{"formula": "Zr₄CP₂O", "sg": "P3̄m1, No. 164", "xc": "ML-r2SCAN", "dip reflectance [%]": 40.4}